rhombohedral HfSn(BiO₃)₂ (space group R-3) by ML-r2SCAN with spin–orbit coupling => E_g (r2SCAN+SOC) 1.83 eV
orthorhombic MgLu₂O₄ (space group Cmcm) by ML-r2SCAN with spin–orbit coupling => E_g (r2SCAN+SOC) 3.57 eV
orthorhombic ZnWO₃F₂ (space group Cmcm) by ML-r2SCAN with spin–orbit coupling => E_g (r2SCAN+SOC) 3.91 eV
monoclinic Al₃BiTe₁₀C₇ (space group Pc) by ML-r2SCAN with spin–orbit coupling => E_g (r2SCAN+SOC) 0.65 eV
rhombohedral BaSrTa₄N₈ (space group R3m) by ML-r2SCAN with spin–orbit coupling => E_g (r2SCAN+SOC) 1.28 eV
Cs2S3 (space group Cmc21) by ML-r2SCAN with spin–orbit coupling => E_g (r2SCAN+SOC) 1.63 eV
triclinic C₃₀H₂₆N₁₂S₂ (space group P-1) by ML-r2SCAN with spin–orbit coupling => E_g (r2SCAN+SOC) 1.75 eV
orthorhombic CsInCl₂ (space group Amm2) by ML-r2SCAN with spin–orbit coupling => E_g (r2SCAN+SOC) 1.80 eV
orthorhombic Ca₂InAlS₅ (space group Cmc2₁) by ML-r2SCAN with spin–orbit coupling => E_g (r2SCAN+SOC) 2.56 eV
BaCd2Zn2Se5 (space group P-4m2) by ML-r2SCAN with spin–orbit coupling => E_g (r2SCAN+SOC) 1.27 eV
triclinic CsBaLa₂Ag₃Se₆ (space group P-1) by ML-r2SCAN with spin–orbit coupling => E_g (r2SCAN+SOC) 1.84 eV
trigonal Ta₃SeI₄Br₃ (space group P3m1) by ML-r2SCAN with spin–orbit coupling => E_g (r2SCAN+SOC) 0.85 eV
Sr2SF2 (space group P-1) by ML-r2SCAN with spin–orbit coupling => E_g (r2SCAN+SOC) 3.74 eV
monoclinic C₄H₂₀I₈N₂O₄Bi₂ (space group P2₁/c) by ML-r2SCAN with spin–orbit coupling => E_g (r2SCAN+SOC) 1.87 eV
LiRuF5 (space group C2/c) by ML-r2SCAN with spin–orbit coupling => E_g (r2SCAN+SOC) 0.91 eV
monoclinic Sb₁₄H₂₂ (space group P2₁/c) by ML-r2SCAN with spin–orbit coupling => E_g (r2SCAN+SOC) 1.12 eV
tetragonal P₁₀H₆Cl₆N₂Zn (space group P-4b2) by ML-r2SCAN with spin–orbit coupling => E_g (r2SCAN+SOC) 2.87 eV
cubic RbBeCl₃ (space group Pm-3m) by ML-r2SCAN with spin–orbit coupling => E_g (r2SCAN+SOC) 5.99 eV
CaBiGaB2O7 (space group Cmm2) by ML-r2SCAN with spin–orbit coupling => E_g (r2SCAN+SOC) 3.49 eV
CsLaHgTe3 (space group Cmcm) by ML-r2SCAN with spin–orbit coupling => E_g (r2SCAN+SOC) 1.26 eV
SrYPTe (space group R3m) by ML-r2SCAN with spin–orbit coupling => E_g (r2SCAN+SOC) 0.62 eV
Ge2H3AgN4 (space group C2/c) by ML-r2SCAN with spin–orbit coupling => E_g (r2SCAN+SOC) 1.95 eV
Si10H8F3NO (space group P-1) by ML-r2SCAN with spin–orbit coupling => E_g (r2SCAN+SOC) 2.39 eV
orthorhombic tellurium trioxide (space group Cmcm) by ML-r2SCAN with spin–orbit coupling => E_g (r2SCAN+SOC) 1.50 eV
Tl(IO3)3 (space group R-3) by ML-r2SCAN with spin–orbit coupling => E_g (r2SCAN+SOC) 2.68 eV
Sr3MgTeH2O7 (space group Pm) by ML-r2SCAN with spin–orbit coupling => E_g (r2SCAN+SOC) 3.39 eV
C17H14INO (space group P21) by ML-r2SCAN with spin–orbit coupling => E_g (r2SCAN+SOC) 2.99 eV
Li3La3Se3Cl3O14F (space group P-1) by ML-r2SCAN with spin–orbit coupling => E_g (r2SCAN+SOC) 4.74 eV
Cs2TiSe2S (space group C2/m) by ML-r2SCAN with spin–orbit coupling => E_g (r2SCAN+SOC) 1.78 eV
orthorhombic K₄BiF (space group Cmcm) by ML-r2SCAN with spin–orbit coupling => E_g (r2SCAN+SOC) 0.38 eV
Li3La3Mg3Se8S7 (space group Cmcm) by ML-r2SCAN with spin–orbit coupling => E_g (r2SCAN+SOC) 0.86 eV
trigonal KSb(PO₄)₂ (space group P-3) by ML-r2SCAN with spin–orbit coupling => E_g (r2SCAN+SOC) 4.01 eV